formula  symmetry  system  functional  remark  result
CaAl$_{3}$FeSb  I4  (120) slab  ML-r2SCAN  -  surface energy 0.91 J/m2
Ta$_{3}$Ir$_{4}$In$_{2}$Si$_{3}$  P$\bar{4}$3m  -  ML-r2SCAN+rVV10  -  G-modulus 55 GPa
Sr$_{2}$AuSb  Pmc2$_{1}$  at T = 300 K  ML-r2SCAN+rVV10  -  κ$_{L}$ (isotopically pure) 1.06 W/(m·K)
ScTaO$_{4}$ (scandium orthotantalate)  Pnc2  Ti-for-Ta substitution (Ti$_{Ta}$)  ML-HSE06  further charges may be stable  acceptor level (0/−1) above E$_{v}$ 1.02 eV
Al$_{2}$Se$_{5}$  C2  -  ML-r2SCANh  -  clamped-ion dielectric permittivity ε(∞) 6.32
PdZn/O-terminated diamond (001)  -  -  ML-r2SCAN with HSE06 band edges  this method failed a lab check  electron Schottky barrier 3.23 eV
CdZn4O5  I-4m2  Hf on Zn's site  ML-DD-RSH-CAM  further charges may be stable  donor level (+1/0) above E$_{v}$ 2.91 eV
Ga$_{45}$Si$_{14}$S$_{41}$ glass (at.%)  -  -  ML-r2SCAN+rVV10  a learned potential made the glass  tensile modulus 64 GPa
BaCa$_{9}$Ga$_{2}$Pb$_{3}$Se$_{10}$S$_{6}$  P1  -  ML-r2SCAN+rVV10  -  bulk modulus 50.1 GPa
amorphous SiO$_{2}$/HfO$_{2}$ stack with an oxide layer whose cations are 75% tungsten and 25% tantalum  -  -  ML-r2SCAN  a learned potential made the glass; this method failed a lab check; the HfO2 is largely crystalline  change in threshold voltage -0.216 V
Y$_{0.8}$Ta$_{0.2}$O$_{0.449}$N$_{0.834}$ glass  -  -  ML-r2SCAN+rVV10  a learned potential made the glass  ΔE$_{f}$ -2.35 eV atom⁻¹
film of Pt$_{2}$Te$_{3}$ (0001) on Mg$_{2}$PN$_{3}$ (100)  -  -  ML-r2SCAN+rVV10  this method failed a lab check  work per unit area to separate the interface into two free surfaces 0.50 J/m2
AgH$_{6}$TeO$_{6}$F  P1  -  ML-HSE06  -  clamped-ion dielectric permittivity ε(∞) 2.73
RbKAg$_{4}$Te$_{3}$  C2/m  (31$\bar{1}$) slab, from the bulk band edges  ML-r2SCAN+rVV10  -  ionisation energy 4.13 eV
CdGeBiF  Cmc21  -  ML-r2SCAN+rVV10  -  G-modulus 13.0 GPa
ZnBi$_{3}$InGa$_{4}$TiO$_{15}$  C2/m  -  ML-r2SCAN  -  static relative permittivity 32.5